crystal & method & remark & n-SBH [eV] \\
\hline
GaS(0001) covered by Ti(10-11) & ML-r2SCAN+rVV10 with HSE06 band edges & this method failed a lab check & 1.43 \\
Cmcm CaTi2O4(001) on P63mc CdS(11-20) & ML-r2SCAN+rVV10 with HSE06 band edges & this method failed a lab check & -0.18 \\
hexagonal CdSe(10-10) covered by Ta3AlC2(0001) & ML-r2SCAN+rVV10 with HSE06 band edges & this method failed a lab check & -0.16 \\
SrMnO3(100) covered by ZrRu(100) & ML-r2SCAN+rVV10 with HSE06 band edges & this method failed a lab check & -0.06 \\
Bi2Se3(0001) covered by Cr2AlC(0001) & ML-r2SCAN+rVV10 with HSE06 band edges & this method failed a lab check & -0.62 \\
Pm-3m HoRh(111) on R-3c NaNO3(0001) & ML-r2SCAN+rVV10 with HSE06 band edges & this method failed a lab check; 4f levels left out & 0.69 \\
P6/mmm LaGa2(10-12) on R-3c Ga2O3(0001) & ML-r2SCAN+rVV10 with HSE06 band edges & this method failed a lab check & 0.37 \\
BaF2(111) covered by Y3Ge5(011) & ML-r2SCAN+rVV10 with HSE06 band edges & this method failed a lab check & 2.43 \\
P4/mmm CuAu(001) on C2/c Y2GeO5(20-1) & ML-r2SCAN+rVV10 with HSE06 band edges & this method failed a lab check & 1.63 \\
I4/mmm WSi2(001) on I4/mmm Sr2TiO4(001), fit 2 & ML-r2SCAN+rVV10 with HSE06 band edges & this method failed a lab check & 0.08 \\
BaZrO3(100) covered by TiC(100) & ML-r2SCAN+rVV10 with HSE06 band edges & this method failed a lab check & 1.68 \\
KCl(100) covered by ScSi(001) & ML-r2SCAN+rVV10 with HSE06 band edges & this method failed a lab check & 1.49 \\
AlGaN2(010) [wurtzite (10-10)] covered by NiSi2(111) & ML-r2SCAN+rVV10 with HSE06 band edges & this method failed a lab check & 1.65 \\
Cmcm SrSn(111) on P-4m2 CdZnTe2(100) [zincblende (110)] & ML-r2SCAN+rVV10 with HSE06 band edges & this method failed a lab check & 0.61 \\
SrO(100) covered by PtAl(100) & ML-r2SCAN+rVV10 with HSE06 band edges & this method failed a lab check & 1.46 \\
AlAs(110) covered by Nb(100) & ML-r2SCAN+rVV10 with HSE06 band edges & this method failed a lab check & 0.86 \\